About these data: all values are estimated by a machine-learned model of the named method and are neither calculated nor measured. Some random noise has been added.

For the segregation energy (final minus initial energy as the dopant leaves the semiconductor interior for the best interface site) for an extra sodium atom between lattice sites located at the Ge(001)/V$_3$Ir boundary (remark: an idealized interface), the surrogate r²SCAN value is about -1.2 eV.
Modelling the Zn_i defect at the interface of Pt$_3$Sn on Si(001) (remark: an idealized interface) with surrogate r²SCAN, one finds that the interface segregation energy is -2.69 eV.
When a single niobium interstitial at the interface between Gd$_5$Si$_3$ and Si(111) (remark: an idealized interface) is treated with surrogate r²SCAN, the interface segregation energy is -1.74 eV.
For an extra copper atom between lattice sites at the interface of Si(110) with an overlayer of EuSi$_2$ (remark: an idealized interface), the dopant segregation energy expected from surrogate r²SCAN is -1.99 eV.
Turning to an extra lithium atom between lattice sites in the interfacial region of HfSi$_2$ (C49)/SiGe(001) (remark: an idealized interface), the surrogate r²SCAN bulk-to-interface transfer energy (dopant energy at the best interface site minus that in the semiconductor) amounts to about -1.1 eV.
Turning to a single tin atom replacing Si at the Rh/SiGe(001) interface (remark: an idealized interface), the surrogate r²SCAN segregation energy amounts to -0.13 eV.
According to surrogate r²SCAN, the segregation energy (negative when the best interface site is more stable than a site inside the semiconductor) for a single silver interstitial at the amorphous Ba$_{0.8}$La$_{0.2}$O$_{1.1}$/Si(001) interface (remark: an idealized interface; a learned potential made the glass) equals about -1.2 eV.
Question: For one nitrogen atom in place of a host Si atom at the interface of LaSn$_3$ on Si(110) (remark: an idealized interface), what is the solute segregation energy (energy with the dopant at its preferred interface site less that with it in the semiconductor) in surrogate r²SCAN? Answer: -4.0 eV.
The predicted bulk-to-interface segregation energy for an interface between TiAl$_2$ and Si(110) containing one zirconium atom in an interstitial position (remark: an idealized interface), using surrogate r²SCAN, is -1.7 eV.
Surrogate r²SCAN predicts the interfacial segregation energy (energy at the preferred interface site, taking the semiconductor interior as zero) for an interface between YB$_{12}$ and Si(110) containing the chromium interstitial (remark: an idealized interface) to be -2.7 eV.
Note that the surrogate r²SCAN segregation energy per atom (most stable interface position minus a position inside the semiconductor) for a single iron interstitial at the interface that Si(110) forms with AuZn (remark: an idealized interface) is -1.0 eV.
The surrogate r²SCAN segregation energy per dopant atom for an interface between CuAl and Si(111) containing the Ti_i defect (remark: an idealized interface) is -2.37 eV.
The surrogate r²SCAN prediction for the segregation energy of the ZrSi$_2$/Ge(111) heterointerface hosting a substitutional carbon atom (remark: an idealized interface) is about -1.4 eV.
With exchange and correlation described by surrogate r²SCAN, the segregation energy per atom (most stable interface position minus a position inside the semiconductor) for scandium at an interstitial site at the plane of contact between amorphous SnO$_2$ and Si(001) (remark: an idealized interface; a learned potential made the glass) is -5.1 eV.
